Estimated by a model fitted to DFT

ML-estimated HSE06 gives P substituting for Zn beside a Mg_Zn substitution in zinc-blende ZnS an energy gain upon Mg_Zn(0) + P_Zn(-1) → Mg_Zn–P_Zn(-1) of 0.26 eV.

estimated HSE06 predicts that Te on the Ge site beside substitutional Be on the Ge sublattice in α-Ge has a binding energy of the 0 complex of 1.35 eV.

ML-estimated HSE06 gives the Al_Si-Pd_Si pair in diamond cubic Si [Fd-3m] a charge-neutral pair binding energy of 1.27 eV.

estimated r2SCAN predicts that vacancy-assisted H on Si sites (with V_Si) in charge state -1 in SiC (4H) has a migration energy of 4.8 eV.

ML-predicted HSE06 gives Ag substituting for Al next to Zr at a site normally held by Al in alpha-Al2O3 a binding energy for all-neutral constituents of 5.7 eV.

surrogate r2SCAN gives vacancy-mediated Au_N (V_N partner) in TaN (WC-type) a migration barrier of 4.95 eV.

ML-r2SCAN predicts that the interstitial Cr atom in the 0 charge state in HfO2 (monoclinic) has a migration enthalpy of 2.65 eV.

ML-HSE06 gives the V_Si-Ni_i pair in zinc-blende SiGe [F-43m] (an ordered alloy) a reaction energy gain for v_Si(-1) + Ni_i(0) → v_Si–Ni_i(-1) of 1.16 eV.

ML-predicted HSE06 predicts that an extra N atom between lattice sites paired with Cl at a site normally held by N at nearest-neighbour distance in wurtzite AlN has a binding energy of the complex formed via Cl_N(+2) + N_i(-1) → Cl_N–N_i(+1) of 1.76 eV.

estimated HSE06 gives C on N's site next to Ca on Ga's site in wurtzite GaN a defect-pair binding energy for C_N(+3) + Ca_Ga(+1) → C_N–Ca_Ga(+4) of 3.26 eV.

estimated HSE06 gives a K atom at an interstitial site next to interstitial Li in rhombohedral LaAlO3 a binding energy when E_F lies at mid-gap of -0.02 eV.

surrogate HSE06 predicts that the nearest-neighbour configuration of I at a site normally held by O and C at an interstitial site in bixbyite In2O3 (remark: shallow levels aren't counted) has a transition level above valence band (+5/+3) of 1.39 eV.

ML-estimated HSE06 gives the K-on-Ti substitution directly beside a single N interstitial in anatase TiO2 (remark: shallow levels aren't counted) a -1/-2 level relative to the VBM of 2.49 eV.

ML-HSE06 gives As on B's site next to Zn on B's site in bulk hexagonal BN (remark: shallow levels aren't counted) a 0/-1 ionization level above the VBM of 3.63 eV.

ML-HSE06 predicts that Se replacing a P atom beside Hf replacing a Ga atom in zinc-blende GaP has a binding energy for E_F pinned at the valence band's top of -0.43 eV.

surrogate HSE06 predicts that Cl on Se's site next to interstitial Li in 2H-WSe2 (remark: shallow levels aren't counted) has a ε(+1/0) referenced to the valence band edge of 1.32 eV.

estimated HSE06 predicts that interstitial F next to interstitial K in low quartz (SiO2) has a E_B (neutral) of 6.95 eV.

estimated HSE06 predicts that substitutional Sc on the Hf site in the first coordination shell of one Ga atom in place of a host Hf atom in Hf0.5Zr0.5O2 in hafnia's polar orthorhombic form, with Hf and Zr in alternate (001) planes (remark: shallow levels aren't counted) has a 0/-2 level relative to the VBM of 1.24 eV.

ML-predicted HSE06 gives the Cd_Ga-O_i pair in β-Ga2O3 [C2/m] (remark: shallow levels aren't counted) a ε(0/-1) − E_V of 2.05 eV.

ML-predicted HSE06 predicts that a nearest-neighbor pair of a C_i interstitial and titanium at a zirconium site in monoclinic ZrO2 has a reaction energy gain for Ti_Zr(0) + C_i(+1) → Ti_Zr–C_i(+1) of 0.7 eV.

estimated r2SCAN predicts that P_Ta with a neighbouring V_Ta in Ta [Im-3m] (bcc) has a hopping barrier for long-range diffusion of 1.09 eV.

surrogate HSE06 gives a nearest-neighbor pair of a Ni atom at an interstitial site and Mg in place of one C atom in diamond (C) a binding energy of the complex formed via Mg_C(0) + Ni_i(+1) → Mg_C–Ni_i(+1) of 3.64 eV.

ML-estimated HSE06 gives Br on Te's site next to Mn on Zn's site in ZnTe [F-43m] (remark: shallow levels aren't counted) a +1/0 charge-state transition energy above the VBM of 0.92 eV.

estimated HSE06 gives one O atom in an interstitial position in the first coordination shell of a vacant Al site in zinc-blende AlAs (remark: shallow levels aren't counted) a ε(+1/0) referenced to the valence band edge of 0.15 eV.

ML-predicted HSE06 predicts that substitutional Se on the As site next to substitutional Sn on the Ga site in zinc-blende GaAs [F-43m] has a binding energy of the pair in charge state 0 of 0.16 eV.

ML-predicted HSE06 predicts that Sn in place of one Si atom next to a V_N vacancy in β-Si3N4 has a binding energy (Fermi level at mid-gap) of 2.13 eV.

ML-predicted r2SCAN predicts that Zr atom at an interstitial site with charge +2 in bixbyite Sc2O3 has a hopping barrier for long-range diffusion of 2.06 eV.

ML-estimated HSE06 predicts that La on Ge's site next to Mg on Ge's site in hexagonal GeO2 has a reaction energy gain for La_Ge(0) + Mg_Ge(0) → La_Ge–Mg_Ge(0) of 2.36 eV.

ML-estimated r2SCAN gives Fe migration by the interstitial mechanism in SnO [P4/nmm] (tetragonal, charge +3) a migration enthalpy of 0.76 eV.

estimated HSE06 gives Sc on the Mg site beside Ge in place of one Mg atom in MgO [Fm-3m] a charge-conserving binding energy for Ge_Mg(-2) + Sc_Mg(0) + e⁻ → Ge_Mg–Sc_Mg(-3) of 1.04 eV.

estimated HSE06 predicts that Ag on W's site next to Hf on W's site in tungstenite (WS2) [P63/mmc] (remark: shallow levels aren't counted) has a position of the 0/-1 level above the VBM of 0.09 eV.

ML-HSE06 predicts that an extra, interstitial H atom paired with a Li interstitial in zinc-blende InP has an energy lowering upon pairing, H_i(-1) + Li_i(+1) → H_i–Li_i(0) of 0.8 eV.